Machine-learning estimates, not calculations

| Compound | Theory | Remark | Interfacial work of separation [J m⁻²] |
|---|---|---|---|
| AgYTe₂(001) (P4̄2₁m)/AlF₃(011̄2) (R3̄c) interface | surrogate r2SCAN+rVV10 | - | 0.9 |
| P21/c MoO2(100) on Pm-3m YZn(111) | surrogate r2SCAN+rVV10 | - | 2.4 |
| TiGe₂(111) (Fddd)/Sr₂Si(100) (Pnma) interface | surrogate r2SCAN+rVV10 | this method failed a lab check: work of separation | 1.4 |
| P6/mmm TaB2(10-11) on Fm-3m K2Pt(110) | surrogate r2SCAN+rVV10 | this method failed a lab check: work of separation | 1.4 |
| I4/mmm Cs2HgO2(110) on C2/m Y2Si2O7(110) | surrogate r2SCAN+rVV10 | - | 1 |
| TiN(100) (Fm3̄m)/AlP(100) (F4̄3m) interface | surrogate r2SCAN+rVV10 | this method failed a lab check: work of separation | 1.2 |
| Pd₂B(101) (Pnnm)/CrB(021) (Cmcm) interface | surrogate r2SCAN+rVV10 | - | 4.6 |
| baryte-type BaSO₄(100) with a Hf(0001) overlayer | surrogate r2SCAN+rVV10 | this method failed a lab check: a work of adhesion's change between two substrates | 1.1 |